Learned estimates of DFT results for materials that may not exist (not first-principles results).

Compound & Symmetry & Theory & Result \\
\hline
Mo$_{3}$O$_{36}$Sc$_{17}$Tc & P2$_{1}$, #4 & ML-r2SCAN+U and HSE06 & electronic permittivity 4.68 \\
K$_{2}$O$_{5}$Se$_{2}$ & P1, #1 & ML-r2SCAN+U and PBEsol+U & electronic permittivity 2.80 \\
FInRa$_{2}$Sb$_{2}$ & P2$_{1}$2$_{1}$2$_{1}$, #19 & ML-r2SCAN and r2SCAN+rVV10 & electronic permittivity 8.6 \\
DyTaO4 & I41md & ML-DFT-HSE06 & electronic permittivity 4.16 \\
CuOsSi$_{3}$ & P42$_{1}$2, #90 & ML-DFT-r2SCAN & electronic permittivity 21.5 \\
BaGdO$_{3}$ & R-3, #148 & ML-DFT-HSE06 & electronic permittivity 3.81 \\
HN$_{4}$SiY$_{3}$ & I4/mcm, #140 & ML-DFT-r2SCAN & electronic permittivity by r2SCAN 6.66 \\
O$_{9}$Sr$_{3}$Tm$_{4}$ & R32, #155 & ML-DFT-HSE06 & electronic permittivity 3.47 \\
CaMo3O10 & P21/c & ML-DFT-HSE06 & electronic permittivity 4.08 \\
Cu$_{4}$GeHgMg$_{2}$S$_{4}$Te$_{4}$ & P-4m2, #115 & ML-DFT-HSE06 & electronic permittivity 8.2 \\
ordered Cs$_{1.5}$Rb$_{0.5}$NaBi & P3m1, #156 & ML-DFT-HSE06 & electronic permittivity 6.85 \\
Bi2Se5 & C2/m & ML-DFT-r2SCAN & electronic permittivity by r2SCAN 14.6 \\
BaBiCsO$_{6}$W & F-43m, #216 & ML-DFT-r2SCAN & electronic permittivity by r2SCAN 5.38 \\
Al$_{2}$SnTe & I-42d, #122 & ML-r2SCAN and r2SCAN+rVV10 & electronic permittivity 11.1 \\
SrBeAlCuS4 & Cm & ML-DFT-r2SCAN & electronic permittivity 5.30 \\
Si3As4 & I-42m & ML-DFT-r2SCAN & electronic permittivity by r2SCAN 13.0 \\
BaCu$_{2}$K$_{2}$O$_{3}$ & P-4, #81 & ML-DFT-HSE06 & electronic permittivity 3.30 \\
Rb5PuVF13 & C2/m & ML-r2SCAN+U and HSE06 & electronic permittivity 2.14 \\
AgBa$_{2}$FS$_{2}$ & R-3m, #166 & ML-DFT-r2SCAN & electronic permittivity 4.61 \\
NiOS$_{3}$SnZn & Imma, #74 & ML-r2SCAN+U and HSE06 & electronic permittivity 6.42 \\
LuRhO3 & Pnma & ML-DFT-r2SCAN & electronic permittivity 7.93 \\
Ba2ThPuO6 & I4/m & ML-r2SCAN and r2SCAN+rVV10 & electronic permittivity 4.30 \\
Si3As & P-3m1 & ML-r2SCANh & electronic permittivity 9.8 \\
CoF$_{5}$Sr & C2/c, #15 & ML-DFT-HSE06 & electronic permittivity 2.24 \\
ClKLiRbS & P6$_{3}$mc, #186 & ML-DFT-r2SCAN & electronic permittivity by r2SCAN 2.88 \\
Al$_{2}$Se$_{2}$Te$_{2}$Zn & P1, #1 & ML-DFT-HSE06 & electronic permittivity 6.46 \\
MnFe4O8 & C2/m & ML-DFT-HSE06 & electronic permittivity 5.47 \\
NH4CsPO3F & P21/c & ML-r2SCAN and r2SCAN+rVV10 & electronic permittivity 2.35 \\
AlBaLaSe$_{5}$Sr & Fmmm, #69 & ML-DFT-r2SCAN & electronic permittivity by r2SCAN 6.03 \\
Ca$_{3}$N$_{8}$O$_{6}$V$_{6}$ & P-3, #147 & ML-DFT-r2SCAN & electronic permittivity 7.99 \\
F$_{6}$LiMnV & P4$_{2}$nm, #102 & ML-DFT-HSE06 & electronic permittivity 2.28 \\
Sr2YMnO5 & Pmma & ML-DFT-r2SCAN & electronic permittivity by r2SCAN 4.33 \\